glassy Hf$_{5}$Se$_{57}$Ge$_{38}$ by ML-r²SCAN+rVV10 (remark: a learned potential made the glass) -> gravimetric density 4.72 g/cm3
ZrTaMoNi (space group F-43m) by ML-r2SCAN -> K$_{0}$ 189 GPa
amorphous Al48Si37Li11Sr4 oxide by ML-r²SCAN with HSE06's shift (remark: a learned potential made the glass; this method failed a lab check) -> estimated Tauc band gap 6.22 eV
GeO$_{2}$ (100) (P4$_{2}$/mnm)/PtO$_{2}$ (100) (P4$_{2}$/mnm) interface by ML-r²SCAN+rVV10 (remark: this method failed a lab check) -> W$_{sep}$ 2.97 J m⁻²